# A fitted model's guesses for materials that may not exist

β-Ga2O3/β-Al0.25In0.5Ga1.25O3 on β-Al0.75Ga1.25O3(−201) by an ML model of a dielectric-dependent hybrid+SOC (remark: this method failed a lab check) => electron barrier from the first layer into the second -0.12 eV
Ba₀.₅Sr₀.₅TiO₃/La₀.₅Bi₀.₅In₀.₅Y₀.₅O₃ heterojunction (substrate: SrGeO₃(001)) by an ML model of a dielectric-dependent hybrid+SOC (remark: this method failed a lab check) => electron barrier from the first layer into the second 1.40 eV
AgTa₀.₅Nb₀.₅O₃/KTa₀.₇₅Nb₀.₂₅O₃ heterojunction (substrate: NaNbO₃(001)) by an ML model of a dielectric-dependent hybrid+SOC (remark: this method failed a lab check) => electron barrier from the first layer into the second 0.00 eV
SrHfO₃/Sr₀.₅Pb₀.₅HfO₃ heterojunction (substrate: Sr₀.₅Ca₀.₅ZrO₃(001)) by an ML model of a dielectric-dependent hybrid+SOC (remark: this method failed a lab check) => electron barrier from the first layer into the second -1.08 eV
β-Al₀.₅In₀.₂₅Ga₁.₂₅O₃/β-AlIn₀.₅Ga₀.₅O₃ heterojunction (substrate: β-Al₀.₇₅Ga₁.₂₅O₃(001)) by an ML model of a dielectric-dependent hybrid+SOC (remark: this method failed a lab check) => electron barrier from the first layer into the second -0.10 eV
BaSnO₃/CaSnO₃ heterojunction (substrate: SrHfO₃(001)) by an ML model of a dielectric-dependent hybrid+SOC (remark: this method failed a lab check) => electron barrier from the first layer into the second 1.00 eV
β-Al1.25In0.25Ga0.5O3/β-Al1.5In0.25Ga0.25O3 on β-AlIn0.25Ga0.75O3(010) by an ML model of a dielectric-dependent hybrid+SOC (remark: this method failed a lab check) => electron barrier from the first layer into the second 0.23 eV
BaTiO₃/LaScO₃ heterojunction (substrate: KNb₀.₅Sb₀.₅O₃(001)) by an ML model of a dielectric-dependent hybrid+SOC (remark: this method failed a lab check) => electron barrier from the first layer into the second 2.77 eV